1. CaBi2O6 (P-31m, No. 162): ML-r2SCAN+rVV10 bulk modulus K 95 GPa